These calculated values have been blurred a little, so none is exact

formula	symmetry	system	theory	binding energy of the complex (Mg_Hf (q = -2) + Ta_Hf (q = 0) ⇌ (Mg_Hf-Ta_Hf) (q = -2), positive means attraction) [eV]
HfO2	Pca21, #29	Mg_Hf–Ta_Hf	approximate HSE06 hybrid DFT	0.48